A fitted model's guesses for possibly hypothetical materials (not calculations)

1. CsNbInIr3O9 in P4/mmm: ML-DFT-r2SCAN ρ(300 K) 31.9 μΩ·cm
2. Ti6N3O2 in C2/m: ML-DFT-r2SCAN ρ(300 K) 59 μΩ·cm
3. tetragonal CaAgSb2 (calcium silver antimonide) in P4/nmm: ML-DFT-r2SCAN ρ(300 K) 46.3 μΩ·cm
4. trigonal Sc9Bi5Te2P2 in P-3m1: ML-DFT-r2SCAN ρ(300 K) 46.1 μΩ·cm
5. tetragonal Ti-Ta-Bi compound TiTaBi2 in I4/mmm: ML-PBEsol with spin–orbit coupling ρ(300 K) 26.2 μΩ·cm
6. tetragonal Y2RhIrB2N2 in P-4m2: ML-DFT-r2SCAN ρ(300 K) 22.8 μΩ·cm
7. orthorhombic Tb-Ti-Ga compound Tb3Ti3Ga8 in Immm: ML-DFT-r2SCAN ρ(300 K) 92 μΩ·cm
8. orthorhombic ZrV2O (zirconium vanadium oxide) in Cmmm: ML-DFT-r2SCAN ρ(300 K) 28.8 μΩ·cm
9. cubic Sr3Hf4Mn2Co2Cu in Fm-3m: ML-PBEsol with spin–orbit coupling ρ(300 K) 76 μΩ·cm
10. rhombohedral Li2Pt3P (lithium platinum phosphide) in R-3m: ML-DFT-r2SCAN ρ(300 K) 28.3 μΩ·cm
11. tetragonal Nb7In5Ni6AgIr6 in I4/mmm: ML-DFT-r2SCAN ρ(300 K) 70 μΩ·cm
12. orthorhombic Ba-Zn-Ag-Pd compound Ba13Zn2Ag4Pd5 in Pmmm: ML-DFT-r2SCAN ρ(300 K) 79 μΩ·cm
13. orthorhombic WCrCo2B2 (tungsten chromium cobalt boride) in Pmn2_1: ML-DFT-PBEsol ρ(300 K) 53 μΩ·cm
14. tetragonal Co3Bi4O12 (cobalt bismuth oxide) in P4/mmm: ML-DFT-r2SCAN ρ(300 K) 64 μΩ·cm
15. Pd3Zn10 in I-42m: ML-DFT-r2SCAN ρ(300 K) 15.9 μΩ·cm
16. monoclinic Pr2NdGeIr2Au2 in C2/m: ML-DFT-r2SCAN ρ(300 K) 72 μΩ·cm
17. orthorhombic Ac4PbSeS4 in Cmmm: ML-DFT-r2SCAN ρ(300 K) 38.5 μΩ·cm
18. tetragonal Zn-Ir-Rh compound Zn15Ir2Rh7 in P4/mbm: ML-DFT-PBEsol ρ(300 K) 16.5 μΩ·cm
19. YbCoIn5 in P4/mmm: ML-DFT-PBEsol ρ(300 K) 13.1 μΩ·cm
20. monoclinic ordered AuTe0.5Se0.5 in Cm: ML-PBEsol with spin–orbit coupling ρ(300 K) 53 μΩ·cm
21. monoclinic K-Zn-Bi-Pt compound K9Zn12Bi8Pt4 in C2/m: ML-DFT-r2SCAN ρ(300 K) 84 μΩ·cm
22. Y2ScIn in P4/mmm: ML-DFT-r2SCAN ρ(300 K) 62 μΩ·cm
23. triclinic Hf3Sc9Ga4As6C2 in P1: ML-DFT-PBEsol ρ(300 K) 68 μΩ·cm
24. orthorhombic Cu3Sb (copper antimonide) in Pmmn: ML-PBEsol with spin–orbit coupling ρ(300 K) 18.4 μΩ·cm
25. hexagonal Y5Ru2Sb (yttrium ruthenium antimonide) in P-62c: ML-DFT-PBEsol ρ(300 K) 156 μΩ·cm
26. WOs3B8 in P63/mmc: ML-DFT-r2SCAN ρ(300 K) 10.4 μΩ·cm
27. cubic Cr-Hf compound CrHf2 in Fd-3m: ML-PBEsol with spin–orbit coupling ρ(300 K) 152 μΩ·cm
28. Y2Co5Cu5 in Pmmm: ML-DFT-PBEsol ρ(300 K) 16.5 μΩ·cm
29. GaNbO2 in R3m: ML-DFT-r2SCAN ρ(300 K) 43.9 μΩ·cm
30. CeFeSi-type GdTiGe: ML-DFT-PBEsol ρ(300 K) 54 μΩ·cm
31. tetragonal Ti6ReN4 (titanium rhenium nitride) in I4/mmm: ML-DFT-r2SCAN ρ(300 K) 29.1 μΩ·cm
32. rhombohedral Sr-La-Pt compound Sr2LaPt9 in R-3m: ML-PBEsol with spin–orbit coupling ρ(300 K) 58 μΩ·cm